Machine-learning estimates, not calculations

We ran surrogate r2SCAN on Ta migration by the interstitial mechanism in LaAlO3 (R-3c) (rhombohedral, charge +2) and found that its migration barrier is 1.79 eV.
We ran estimated r2SCAN on diffusion of interstitial As in CaF$_{2}$ (No. 225) (fluorite-type, 1- charge state) and found that its migration barrier is 0.73 eV.
We ran ML-HSE06 on vacancy-mediated Re diffusion on the C sublattice in SiC (No. 186) (4H, neutral charge state) and found that its migration barrier is 4.63 eV.
We ran surrogate HSE06 on diffusion of interstitial Mn in GaP (No. 216) (zinc-blende, 2+ charge state) and found that its migration barrier is 0.86 eV.
When diffusion of interstitial Cl in La$_{2}$O$_{3}$ (No. 164) (hexagonal, 1+ charge state) is calculated with ML-predicted r2SCAN, the migration barrier is 1.21 eV.
We ran surrogate r2SCAN on diffusion of interstitial Pd in ZnS (No. 216) (zinc-blende, 2+ charge state) and found that its migration barrier is 0.72 eV.
We ran ML-HSE06 on vacancy-mediated Zr diffusion on the Ga sublattice in GaN (No. 186) (wurtzite, 2- charge state) and found that its migration barrier is 2.46 eV.
We ran ML-r2SCAN on diffusion of interstitial Br in SiO$_{2}$ (No. 154) (α-quartz, 1- charge state) and found that its migration barrier is 0.25 eV.
When diffusion of interstitial Cl in C (No. 227) (diamond-cubic, neutral charge state) is calculated with surrogate r2SCAN, the migration barrier is 1.86 eV.
When diffusion of interstitial Br in ZrSiO$_{4}$ (No. 141) (zircon-type, 1- charge state) is calculated with ML-r2SCAN, the migration barrier is 0.16 eV.
When vacancy-mediated W diffusion on the Al sublattice in Al$_{2}$O$_{3}$ (No. 12) (θ-phase, 2- charge state) is calculated with ML-r2SCAN, the migration barrier is 3.1 eV.
When diffusion of interstitial B in HfO$_{2}$ (No. 14) (monoclinic, 1- charge state) is calculated with estimated HSE06, the migration barrier is 1.9 eV.